Calculated results with some random noise added

[approximate HSE06] monoclinic ZrO2, Ge occupying one Zr site and Ta occupying one Zr site on neighbouring sites: binding energy when E_F lies at the host's own trapped hole's level = -0.24 eV